Estimates, from a fitted model

# ML-estimated band gap [eV]; ML-estimated bulk modulus B [GPa]; ML-estimated maximum zone-centre phonon frequency [cm^-1]; ML-estimated Young's modulus E [GPa]
EuS$_2$N$_2$Cl = 2.01 29.0 1200 37.3
RbLiMoO4 = 4.42 23.9 930 30.8
Tl$_8$Co$_3$SiSe$_9$ = 1.17 24.6 380 24.6
Cu$_{0.98}$Co$_{0.02}$O (copper cobalt oxide) = 1.45 115 570 91
KSc(TeO$_3$)$_2$ = 4.06 37.0 780 56
Hg3NF3 = 2.64 56 630 39.4
tetragonal SmNBr (P4/nmm) = 2.61 44.3 700 68
Zn$_{0.71}$Mn$_{0.29}$Te (zinc manganese telluride) = 2.16 43.2 200 50
NdZnAsPtO2 = 0.91 128 530 119
orthorhombic CdZrS$_3$ (cadmium zirconium sulfide) (Pnma) = 1.93 68 360 71
K$_2$Zn(SnO$_3$)$_2$ = 3.55 90 710 111
Si$_{0.8}$Se$_{0.2}$Bi$_{12}$O$_{20}$ = 3.25 67 810 74
NaDySnS$_4$ (sodium dysprosium tin sulfide) = 2.39 37.9 360 42.0
Al$_{0.6}$In$_{0.4}$N (aluminum indium nitride) = 3.23 173 770 238
Cd$_3$BiS$_4$Br = 2.03 41.3 320 48.2
tetragonal Na$_3$MoBrO$_4$ (P4/nmm) = 4.46 32.8 890 42.7